compound & symmetry & theory & result \\
\hline
hexagonal Ni$_{3}$In$_{2}$Sn & P$\bar{6}$m2, hexagonal & ML-DFT-r2SCAN & Drude plasma frequency 5.3 eV \\
rhombohedral ordered Sr$_{0.5}$Ba$_{0.5}$Cu & R3m, rhombohedral & ML-r2SCAN+rVV10 & Drude plasma frequency 3.0 eV \\
orthorhombic Ta$_{3}$Ir$_{4}$La & Pmmm, orthorhombic & ML-DFT-r2SCAN & Drude plasma frequency 4.8 eV \\
trigonal La$_{3}$Ga$_{6}$Fe$_{15}$Bi & P$\bar{3}$m1, trigonal & ML-DFT-r2SCAN & Drude plasma frequency 2.7 eV \\
monoclinic AlSiNi$_{2}$Sn$_{2}$ & Cm, monoclinic & ML-DFT-r2SCAN & Drude plasma frequency 5.5 eV \\
orthorhombic Pd$_{3}$In$_{2}$Sb & Cmcm, orthorhombic & ML-DFT-r2SCAN & Drude plasma frequency 5.4 eV \\
tetragonal La$_{3}$Mg$_{9}$In$_{13}$Ag$_{4}$Au$_{6}$ & I4mm, tetragonal & ML-DFT-r2SCAN & Drude plasma frequency 4.1 eV \\
tetragonal SrRhIrB$_{2}$ & I$\bar{4}$m2, tetragonal & ML-DFT-r2SCAN & Drude plasma frequency 2.4 eV \\
tetragonal TeV$_{3}$Mg$_{2}$ & P4/mmm, tetragonal & ML-DFT-r2SCAN & Drude plasma frequency 2.5 eV \\
orthorhombic Y$_{6}$Nb$_{5}$ & Immm, orthorhombic & ML-DFT-r2SCAN & Drude plasma frequency 2.4 eV \\
tetragonal Y$_{2}$TaPt$_{3}$Si$_{4}$ & P$\bar{4}$m2, tetragonal & ML-DFT-r2SCAN & Drude plasma frequency 3.1 eV \\
tetragonal ZrVFeRu$_{4}$W & P$\bar{4}$m2, tetragonal & ML-DFT-r2SCAN & Drude plasma frequency 3.3 eV \\
orthorhombic AlCu$_{5}$ & Cmmm, orthorhombic & ML-DFT-r2SCAN & Drude plasma frequency 8.4 eV \\
Ga2Mg2Ni3 & R-3m & ML-DFT-r2SCAN & Drude plasma frequency 5.3 eV \\
tetragonal Cu$_{9}$ZnTi$_{2}$ & P4/mmm, tetragonal & ML-DFT-r2SCAN & Drude plasma frequency 4.0 eV \\
cubic Mg$_{5}$Ti$_{7}$Ga$_{4}$Cu$_{3}$Ni$_{3}$ & F$\bar{4}$3m, cubic & ML-r2SCAN, from the Fermi surface & ⟨ω$_{p}$⟩ 1.3 eV \\
SrCuZn & C2/m & ML-DFT-r2SCAN & Drude plasma frequency 4.3 eV \\
Ca8PdCu2 & Cm & ML-DFT-r2SCAN & Drude plasma frequency 2.5 eV \\
Mo2Pd5Au2 & P-1 & ML-DFT-r2SCAN & Drude plasma frequency 3.5 eV \\
tetragonal SnAs$_{2}$ & P4/nmm, tetragonal & ML-DFT-r2SCAN & Drude plasma frequency 7.4 eV \\
tetragonal Y$_{2}$CoPd & P4/mmm, tetragonal & ML-DFT-r2SCAN & Drude plasma frequency 4.4 eV \\
tetragonal Hf$_{3}$PtAl$_{2}$ & P4/mmm, tetragonal & ML-DFT-r2SCAN & Drude plasma frequency 4.2 eV \\
tetragonal La$_{2}$Ta$_{2}$AgAu$_{6}$ & P4/mmm, tetragonal & ML-DFT-r2SCAN & plasma energy ħω_p (r2SCAN) 4.1 eV \\
monoclinic Mn$_{2}$Cu$_{3}$Au$_{4}$ & C2/m, monoclinic & ML-DFT-r2SCAN & Drude plasma frequency 5.4 eV \\
orthorhombic AuPd$_{2}$Ni$_{5}$ & Fmmm, orthorhombic & ML-DFT-r2SCAN & Drude plasma frequency 5.7 eV \\
Nb2Zn & I4/mmm & ML-DFT-r2SCAN & plasma energy ħω_p (r2SCAN) 5.4 eV \\
trigonal La$_{2}$Ga$_{3}$PtSn$_{2}$ & P3m1, trigonal & ML-DFT-r2SCAN & Drude plasma frequency 3.3 eV \\
Ag3NiGa & P21/m & ML-DFT-r2SCAN & Drude plasma frequency 5.6 eV \\
VIrAl2 & P4/mmm & ML-DFT-r2SCAN & Drude plasma frequency 3.5 eV \\
Co2GeAl & Fm-3m & ML-DFT-r2SCAN & Drude plasma frequency 5.6 eV \\
Sr3La9Y8Si20 & C2/c & ML-DFT-r2SCAN & Drude plasma frequency 1.4 eV \\
hexagonal Sr$_{4}$Cd$_{3}$S & P6$_{3}$/mmc, hexagonal & ML-DFT-r2SCAN & plasma energy ħω_p (r2SCAN) 2.4 eV \\